Estimated by a model fitted to DFT

Formula  Symmetry  Case  Method  Result
4H-SiC  -  vacancy-mediated S_C (V_C partner) in the +1 charge state  ML-predicted r2SCAN  long-range migration barrier 4.08 eV
CdTe  F-43m  F_Te–V_Te complex in the -1 charge state, zinc-blende  surrogate HSE06  rate-limiting migration barrier 1.76 eV